amorphous AlYLaOxNy (Al:Y:La = 56:33:11, O:N = 63:37) by ML-HSE06 hybrid DFT (remark: a learned potential made the glass) → estimated gap with tail states 3.71 eV